* monoclinic Ti12Ba2CsN19 in #6, point defect Vac_N: ML-DD-RSH-CAM (remark: further charges may be stable) E(1+/0) - E_VBM 1.85 eV
* tetragonal PtKSe2 in #139: ML-HSE06 estimated band gap 0.05 eV
* trigonal Zn5Te4Se in #156, point defect F_Te: ML-HSE06 (remark: further charges may be stable) E(1+/0) - E_VBM 1.34 eV
* amorphous Hf80Al20 oxynitride with 5% N: ML-r2SCAN+rVV10 (remark: a learned potential made the glass) mass density (ρ) 8.65 g/cm3